# Properties predicted by machine learning for possibly hypothetical materials

Crystal; Space group; System; Functional; Remark; (+1/0) level relative to the valence band maximum [eV]
BaAl2Se4; Cccm; Se vacancy; ML-DD-RSH-CAM; further charges may be stable; 2.24
Hg3ZnS4; Cmcm; S on Hg's site; ML-HSE06; further charges may be stable; 0.55
half-Heusler DyPtSb; -; W replacing Sb (WSb); ML-HSE06; "further charges may be stable; 4f levels left out"; 0.14
titanium trisulfide (TiS3); P2_1/m, monoclinic; F replacing S (FS); ML-DD-RSH-CAM; further charges may be stable; 0.98